Estimates, from a fitted model

ML-estimated cell parameter c [Å]:
Co2.3Ni0.7Sn2S2 (R-3m) = 14.16
Sr2TiCuN2 (P4_2/mnm, #136) = 9.50
Mn2Zn17 (R-3m) = 6.48
As2H6RuNO6 (P63mc) = 9.47
Rb3ScI6 (P-31c, #163) = 13.39
Ce16.3Ta0.6Co68.9Cu2.84Pt11.36 (P6/mmm) = 6.49
Nb9Pb12O20F29 (I4/m, #87) = 7.09
RbCsMoP2O9 (P6_5, #170) = 11.26
BaTlAl (P6_3/mmc, #194) = 11.09
InEuV2O8 (I4_1/amd, #141) = 6.94
RbAlSe2 (R-3m, #166) = 10.10
Yb4Ge2S3O7 (I41/amd) = 8.47
Mg0.25Zn0.75Se (P6_3mc, #186) = 9.80
NaP0.04Ga2.96 (I-4m2) = 11.48
AlLuRh4 (P6/mmm, #191) = 4.599
CdCoO2 (R-3m, #166) = 12.67
RbIr4O8 (I4/m, #87) = 5.59
CeNAl3 (I4mm, #107) = 10.42
CaH8WO8 (I-4c2) = 9.88
Ba4Sm4Cu3PtO15 (P63mc) = 7.00
Hg0.4Cd3.6OF6 (P4_2/nmc, #137) = 8.04
Nb4.97Ta0.03Si4 (P4_12_12, #92) = 5.77
TcONa4 (P6_3/m, #176) = 7.62
RbHg(NO3)Cl2 (P6_3/mmc, #194) = 12.88